Estimated by a model fitted to DFT

Task: estimate the surrogate r²SCAN+rVV10 result for ZnO (101̄0) with an Au (001) overlayer (remark: this method failed a lab check: a work of adhesion's change between two substrates).
Answer: W_sep 1.3 J m⁻²

Task: estimate the surrogate r²SCAN+rVV10 result for chalcopyrite MgGeP₂ (101) on cubic SrF₂ (110).
Answer: W_sep 0.8 J m⁻²

Task: estimate the surrogate r²SCAN+rVV10 result for cubic TaN (100) on tetragonal Ba₃TiS₅ (001) (remark: this method failed a lab check: work of separation).
Answer: W_sep 0.9 J m⁻²

Q: What does surrogate r²SCAN+rVV10 give for cubic La (100) on body-centered cubic Ta (110)?
A: The W_sep is 2.7 J m⁻².

Q: What does surrogate r²SCAN+rVV10 give for cubic ScSe (100) on tetragonal CoPt (001)?
A: The W_sep is 2.6 J m⁻².

Task: estimate the surrogate r²SCAN+rVV10 result for hexagonal LiPd (0001) on hexagonal Ru (101̄0).
Answer: W_sep 3.6 J m⁻²

Q: What does surrogate r²SCAN+rVV10 give for cubic CoSi₂ (110) on rhombohedral RbLuO₂ (101̄4) (remark: this method failed a lab check: work of separation)?
A: The W_sep is 0.8 J m⁻².

Q: What does surrogate r²SCAN+rVV10 give for CuAu-type NbIr (100) on chalcopyrite MgGeP₂ (100) (remark: this method failed a lab check: work of separation)?
A: The W_sep is 3.4 J m⁻².